Estimates, from a fitted model

For each compound: ML-estimated phonon thermal conductivity [W/m·K]; ML-estimated heat of formation [eV/atom]; ML-estimated melting point [K]; ML-estimated highest phonon frequency ω_max [cm⁻¹]
Mn2Sb0.99Ge0.01 is 2.62, -0.10, 1200, 230
ZrCo2Ge (Fm-3m) is 12.4, -0.60, 1800, 240
cubic La0.89Fe4Sb11.97N0.05 (Im-3, no. 204) is 1.48, -0.21, 1200, 270
AlZrAu is 8.7, -0.71, 1700, 320
LuPd5Sn2 is 1.36, -0.81, 1600, 210
Rh2Al4Eu is 5.3, -0.84, 1600, 370
Nb0.8Co0.6Fe0.4Sb is 3.47, -0.32, 1500, 300
GaTi4O8 is 4.83, -3.04, 1900, 730